Crystal & Space group & Theory & Remark & Result \\
\hline
CrIn$_6$Ge$_3$PdSe$_6$ & Pmmm & ML-r2SCAN+rVV10 & - & estimated band gap 0.0 eV \\
LaBi3O6 & Cccm & ML-r2SCAN and r2SCAN+rVV10 & - & static permittivity 33 \\
Al$_{0.375}$Ga$_{0.625}$As$_{0.375}$P$_{0.625}$–Ga$_{0.375}$Al$_{0.625}$Sb heterointerface, coherently strained to (110)-oriented In$_{0.482}$Al$_{0.518}$As & - & ML-HSE06 + spin-orbit coupling & this method failed a lab check & electron barrier from the first layer into the second 0.3 eV \\
F-43m SiGe(110) on I4/mmm Ca4Sb2O(001) & - & ML-r2SCAN+rVV10 with HSE06 band edges & - & valence offset (film less substrate) 0.4 eV \\
Pd (100)/single-layer antimonene contact & - & ML-r2SCAN+rVV10 with HSE06 band edges & this method failed a lab check & electron barrier 1.0 eV \\
CdO (100) covered by Ba$_2$ZrO$_4$ (001) & - & ML-r2SCAN+rVV10 with HSE06 band edges & - & valence offset (film less substrate) -0.3 eV \\
amorphous Si-La-Al-O (cation ratio Si:La:Al = 70:22:8) & - & ML-r2SCAN with HSE06's shift & a learned potential made the glass; this method failed a lab check & estimated Tauc gap 6.6 eV \\
potassium tungsten nitride (KWN$_2$) & P4/nmm & ML-r²SCAN & - & mean linear thermal expansion at 300 K 14 ppm/K \\